ML estimates for known or invented materials (not calculations)

Compound & Method & Remark & eWF [eV] \\
\hline
Pb3Ta on amorphous SiO2 & ML-r2SCAN meta-GGA & a learned potential made the glass; this method failed a lab check & 4.01 \\
Sb₃Nb on an a-Al₂O₃ substrate & ML-r2SCAN meta-GGA & a learned potential made the glass; this method failed a lab check & 4.70 \\
ScPt on an a-Al₂O₃ substrate & ML-r2SCAN meta-GGA & a learned potential made the glass; this method failed a lab check & 3.70 \\
OsRh on amorphous Al2O3 with 2 O/nm² between them & ML-r2SCAN meta-GGA & a learned potential made the glass; this method failed a lab check & 5.06 \\
largely disordered AgZr on an a-ZrO₂ substrate & ML-r2SCAN meta-GGA & a learned potential made the glass; this method failed a lab check & 3.62 \\
Sb3Pt on amorphous Al2O3 & ML-r2SCAN meta-GGA & a learned potential made the glass; this method failed a lab check & 4.73 \\
AlSi3 on amorphous SiO2 & ML-r2SCAN meta-GGA & a learned potential made the glass; this method failed a lab check & 3.96 \\
crystalline Ir₃PtN₄ on an a-Al₂O₃ substrate & ML-r2SCAN meta-GGA & a learned potential made the glass; this method failed a lab check & 5.09 \\
Nb₃Ga on an a-ZrO₂ substrate, with 7 interfacial O atoms per nm² & ML-r2SCAN meta-GGA & a learned potential made the glass; this method failed a lab check & 4.23 \\
Cr₃Ru on an a-HfO₂ substrate, with 7 interfacial O atoms per nm² & ML-r2SCAN meta-GGA & a learned potential made the glass; this method failed a lab check & 4.64 \\
RuMo on an a-ZrO₂ substrate & ML-r2SCAN meta-GGA & a learned potential made the glass; this method failed a lab check & 4.17 \\
NbSb on an a-Al₂O₃ substrate & ML-r2SCAN meta-GGA & a learned potential made the glass; this method failed a lab check & 4.58 \\